Machine-learning estimates, not calculations

surrogate HSE06 run on cubic Y2O3 in Ia-3, C at an interstitial site directly beside As on the Y sublattice finished: binding energy (positive if they attract) (between neutral defects) = 2.25 eV
surrogate HSE06 run on zinc-blende GaSb in F-43m, substitutional As on the Ga site and the Ga-on-Sb substitution side by side finished: E_B (neutral) = 1.91 eV
estimated HSE06 run on wurtzite GaN, single Cl atom replacing N immediately neighbouring the Ge_Ga substitutional defect finished: association energy for Cl_N(0) + Ge_Ga(+1) → Cl_N–Ge_Ga(+1) = 0.55 eV
estimated HSE06 run on α-Al2O3, K replacing an Al atom next to interstitial Li finished: binding energy (positive if they attract) (K_Al(+1) + Li_i(+1) → K_Al–Li_i(+2)) = 0.34 eV